Machine-learning estimates, not calculations

According to ML-r2SCAN+rVV10, Ta4N5(001) (I4/m) on TiRu(100) (Pm-3m) has a work of separation W_sep of 3.7 J m⁻².
According to ML-r2SCAN+rVV10, Cmcm CrB(021) on R-3m BaGeF6(01-12) (remark: this method failed a lab check: work of separation) has a work of separation W_sep of 1.3 J m⁻².
At the ML-r2SCAN+rVV10 level, copper(111) (Fm-3m) on lead telluride (110) (Fm-3m) (remark: this method failed a lab check: work of separation) shows a work of separation W_sep of 1.2 J m⁻².
At the ML-r2SCAN+rVV10 level, ScRh3(111) (Pm-3m) on platinum manganese (101) (P4/mmm) shows a work of separation W_sep of 4.3 J m⁻².
According to ML-r2SCAN+rVV10, PbTi3O7(001) (P2_1/m) on SrTiN2(001) (P4/nmm) has a work of separation W_sep of 1.6 J m⁻².
At the ML-r2SCAN+rVV10 level, manganese antimonide (10-10) (P6_3/mmc) on platinum ditelluride (0001) (P-3m1) shows a work of separation W_sep of 0.5 J m⁻².
According to ML-r2SCAN+rVV10, Zr3AlN(001) (Cmcm) on Gd2BiO2(103) (I4/mmm) has a work of separation W_sep of 2.3 J m⁻².
According to ML-r2SCAN+rVV10, PtTe(0001) (R-3m) on titanium disilicide (010) (Cmcm) has a work of separation W_sep of 1.7 J m⁻².
At the ML-r2SCAN+rVV10 level, P-62m TaN(10-10) on P63/mmc PtSb(10-10) shows a work of separation W_sep of 2.2 J m⁻².
At the ML-r2SCAN+rVV10 level, molybdenum monocarbide (11-20) (P-6m2) on lithium bromide (100) (Fm-3m) (remark: this method failed a lab check: work of separation) shows a work of separation W_sep of 0.7 J m⁻².
According to ML-r2SCAN+rVV10, silver gallium telluride (110) (I-42d) on zinc tin antimonide (110) (I-42d) has a work of separation W_sep of 1 J m⁻².
At the ML-r2SCAN+rVV10 level, silver(111) on top of C-terminated ditungsten carbide (110) (remark: this method has passed no lab check, and failed one on pairs that react) shows a work of separation W_sep of 2.1 J m⁻².
At the ML-r2SCAN+rVV10 level, trititanium aluminide (10-10) (P6_3/mmc) on lithium oxide (111) (Fm-3m) (remark: this method failed a lab check: work of separation) shows a work of separation W_sep of 1.2 J m⁻².
According to ML-r2SCAN+rVV10, strontium(001) on top of zirconium carbide (110) (remark: this method has passed no lab check, and failed one on pairs that react) has a work of separation W_sep of 2.2 J m⁻².
According to ML-r2SCAN+rVV10, Te2SO7(010) (Pmn2_1) on sodium bromide (100) (Fm-3m) has a work of separation W_sep of 0.1 J m⁻².
At the ML-r2SCAN+rVV10 level, Pm-3m HoHg(110) on Cmcm ZrGe2(021) shows a work of separation W_sep of 2.1 J m⁻².
At the ML-r2SCAN+rVV10 level, yttrium dodecaboride (100) (Fm-3m) on tantalum(100) (Im-3m) shows a work of separation W_sep of 5.5 J m⁻².
According to ML-r2SCAN+rVV10, Pmn21 Ag3AsS4(110) on Pnma Ca2SiO4(100) has a work of separation W_sep of 0.7 J m⁻².
At the ML-r2SCAN+rVV10 level, TbHg(111) (Pm-3m) on molybdenum(111) (Im-3m) shows a work of separation W_sep of 3.4 J m⁻².
At the ML-r2SCAN+rVV10 level, vanadium(100) (Im-3m) on NaScO2(10-14) (R-3m) (remark: this method failed a lab check: work of separation) shows a work of separation W_sep of 1.1 J m⁻².
At the ML-r2SCAN+rVV10 level, I4/mcm Hf2Si(101) on Fm-3m YN(100) (remark: this method failed a lab check: work of separation) shows a work of separation W_sep of 1.5 J m⁻².
At the ML-r2SCAN+rVV10 level, praseodymium dihydride (111) (Fm-3m) on RbTbSe2(10-14) (R-3m) (remark: this method failed a lab check: work of separation) shows a work of separation W_sep of 0.7 J m⁻².
According to ML-r2SCAN+rVV10, V2GaC(0001) (P6_3/mmc) on silica(001) (P4_12_12) (remark: this method failed a lab check: work of separation) has a work of separation W_sep of 2.9 J m⁻².
At the ML-r2SCAN+rVV10 level, dimolybdenum carbide (010) (Pbcn) on TbHg(111) (Pm-3m) shows a work of separation W_sep of 3.7 J m⁻².